In what follows, the ML-estimated lattice constant a of I4/mmm PrGa2Fe2 is taken as 3.83 Å.
In what follows, the ML-estimated lattice constant a of elpasolite Cs2NaBiBr6 is taken as 9.4 Å.
In what follows, the ML-estimated lattice constant a of EuBe2Sb2 (P-3m1, no. 164) is taken as 4.35 Å.